# ML estimates for real and hypothetical materials (not calculations)

Crystal; Space group; Method; Result
Ba3Zn4Cu3Si8Rh4; No. 217; ML-r2SCAN; single-crystal elastic constant C12 69 GPa
Eu2NbSi2O7; No. 1; ML-r²SCAN+U; estimated bandgap volume deformation potential αV 0.5 eV
YTi2Al; No. 225; ML-r2SCAN; solar absorptance of an opaque sample 44 %
CuCrF5; No. 12; ML-r²SCAN+U; energy separation to the next conduction band of the same spin 0.8 eV